Crystal, Symmetry, Method, Modulus of rigidity [GPa]
Sc6Bi2P, P-62m, ML-r2SCAN, 46.7
InAlTe3, Cm, ML-r2SCAN, 13.9